Surrogate-model predictions

Calculations on Ti on Al's site next to interstitial Cu in α-Al2O3 with estimated HSE06 yield a binding energy (positive if they attract) (between neutral defects) of 2.78 eV.
With surrogate HSE06, we obtain for the Be_Hf-Ti_Hf pair in polar orthorhombic HfO2 a binding energy of the pair in charge state 0 of 0.55 eV.